Learned estimates of DFT results for possibly hypothetical materials:

With ML-r²SCAN, we obtain for La3Sc6Zn3Ir in P-62m a magnetization of 0.035 T.